## Mg$_{3}$Zn$_{3}$Sn$_{2}$C$_{5}$ (P$\bar{4}$3m, cubic)
ML-r²SCAN+rVV10 results
reflection dip wavelength λ$_{dip}$: 522 nm

## YMg$_{4}$Ag$_{2}$ (P4$_{2}$/mnm, tetragonal)
ML-r2SCAN meta-GGA results
reflection dip wavelength λ$_{dip}$: 529 nm